Surrogate-model predictions for possibly hypothetical materials

* 1L bismuth oxyiodide/iridium oxide (110) interface: ML-r2SCAN+rVV10 unrelaxed work of adhesion 0.7 J m⁻²
* monolayer BiOBr on AuAl2(111): ML-r2SCAN+rVV10 unrelaxed work of adhesion 0.3 J m⁻²
* 1L lead iodide/cadmium(10-10) interface: ML-r2SCAN+rVV10 unrelaxed work of adhesion 0.2 J m⁻²
* 1L MoSSe (S side down)/niobium nitride (100) interface: ML-r2SCAN+rVV10 unrelaxed work of adhesion 1.3 J m⁻²
* 1L antimonene/PdBi2 interface: ML-r2SCAN+rVV10 unrelaxed work of adhesion 0.3 J m⁻²
* 1L molybdenum diselenide/vanadium diselenide interface: ML-r2SCAN+rVV10 unrelaxed work of adhesion 0.3 J m⁻²
* 1L gallium telluride/niobium(100) interface: ML-r2SCAN+rVV10 unrelaxed work of adhesion 4.2 J m⁻²
* monolayer PbI2 on Fe(110): ML-r2SCAN+rVV10 unrelaxed work of adhesion 1.3 J m⁻²